Values estimated by a neural network for materials that may not exist:

When Cs3IrF7 (P4/mbm) is calculated with ML-HSE06, the optical reflectivity at photon energies below Eg is 0.0423. When Rb2Ga2GeO6 (Fdd2) is calculated with ML-HSE06, the optical reflectivity at photon energies below Eg is 0.0571. We ran ML-HSE06 on ordered ZnSiAs0.5P1.5 (C2) and found that its optical reflectivity at photon energies below Eg is 0.255. When RaGa(BO3)F2 (P63/m) is calculated with ML-r2SCAN, the optical reflectivity at photon energies below Eg is 0.0644.